According to ML-DFT-r2SCAN, monoclinic Ir₃Ge₂P₂ [No. 14] has a B_0 of 198 GPa.

At the ML-DFT-r2SCAN level, a neutral C vacancy in ThHfTa2C4 [P2/m] (C-rich) shows an energy of formation of 0.72 eV.

At the ML-r2SCAN+rVV10 level, the (010) surface of Ho16TlHg7Pb24 [Pmmn] shows a specific surface energy of 0.79 J/m2.

According to ML-DFT-r2SCAN, a neutral O vacancy in orthorhombic Ba₂MgO₃ [No. 70] (O-rich) has an energy of formation of 6.02 eV.

At the ML-r2SCAN+D3 level, non-crystalline Ga₁₀Ge₂₉Te₆₁ (remark: a learned potential made the glass) shows a predicted band gap excluding tail states of 0.96 eV.

According to ML-DFT-r2SCAN, rhombohedral LuB₆Se₈ [No. 148] has an ω_p of 1.73 eV.

According to ML-DFT-r2SCAN, amorphous Hf47Y42Zr11 oxynitride with 22% N (remark: a learned potential made the glass) has an ε_s of 21.5.

At the ML-DFT-HSE06 level, monoclinic K₂As₂PuSe₆ [No. 12] shows a predicted E_g of 1.08 eV.

At the ML-r2SCAN+rVV10 level, rhombohedral Na₂SeI₆ [No. 148] shows a hole mass of 2.13 mₑ.

At the ML-DFT-r2SCAN level, trigonal Mn₃CoPd₂ [No. 164] shows a predicted E_g of 0.00 eV.

At the ML-r2SCAN+rVV10 level, monoclinic Zn₄Si₂S₉ [No. 12] shows a ΔH_f of -0.75 eV/atom.

At the ML-DFT-HSE06 level, a neutral O vacancy in Ag2TiSO6 [R3] (O-rich) shows an energy of formation of 2.30 eV.

According to an ML model of a dielectric-dependent hybrid + SOC, β-Al₀.₇₅In₀.₅Ga₀.₇₅O₃/β-Ga₀.₇₅Al₁.₂₅O₃, strained to β-In₀.₂₅Ga₁.₇₅O₃ (010) (remark: this method failed a lab check) has a barrier height for holes going from β-Al₀.₇₅In₀.₅Ga₀.₇₅O₃ to β-Al₁.₂₅Ga₀.₇₅O₃ of 0.08 eV.

At the ML-r2SCAN+U level, the (111̄) facet of monoclinic CaPbV₂O₈ [No. 9] shows a specific surface energy of 0.66 J/m2.

At the ML-r2SCAN+rVV10 with HSE06 band edges level, the BaTiF₆ (112̄0)/BaBr₂ (101) interface shows a barrier height for holes going from BaTiF₆ to BaBr₂ of -3.67 eV.

According to ML-DFT-r2SCAN, orthorhombic Al₄Zn₆Cu₃Pd₂Rh₉ [No. 44] has an ω_p of 4.48 eV.